Values estimated by a neural network for materials that may not exist (not calculations).

At the ML-r2SCAN with HSE06's shift level, amorphous P75Te15Ti10 oxide (remark: a learned potential made the glass; this method failed a lab check) shows a predicted optical gap E_opt from Tauc extrapolation of 4.00 eV.